Estimates, from a fitted model

For each compound: ML-estimated band gap [electron volts]; ML-estimated thermal conductivity [W m⁻¹ K⁻¹]; ML-estimated melting point T_m [K]
F6Na2Pd 2.64 2.1 790
CuBi0.32Al0.68O2 2.50 2.8 1600
HoCs5Mo4O16 3.95 1.2 1200
BaIn1.9Bi0.1Se4 2.28 0.74 1200
NbO7Pr3 3.65 0.9 2300
Ta0.05Bi8.95S6O7.5 1.29 1.1 1100
Tl2CoSn3Se8 1.19 0.53 880
Ag3HO5Pr2 2.66 1.5 1300
Rb2(N3)I 4.67 1.1 690
AgLiSe 1.22 1.0 1200
SiB2.99Ge0.01 (space group Imma, #74) 1.99 36 1700
Sr2ZnI0.16Br1.84O2 3.69 1.6 1300
Ni6O4S7Y5 0.81 2.4 1600
AlKS2 (space group C2/c, #15) 4.45 2.4 1200
Sb0.57Bi0.43SeI (space group Pnma, #62) 1.43 0.61 760
SnBiTe2.7O0.3 0.27 0.46 800
Sn2SiS3.59O0.41 2.28 0.9 920
OPrSbSe2 0.92 1.4 1300
LiTmSe2 2.86 2.5 1700
F10S7Si6 5.50 2.8 520
K0.92Cs0.08ClO3 (space group P2_1/m, #11) 8.03 1.3 530
Mg0.8Mn0.2GeN2 3.24 11 1700
Cs2Cd3I8 3.29 0.33 670
beta-B4O7Sn 5.28 7.5 1200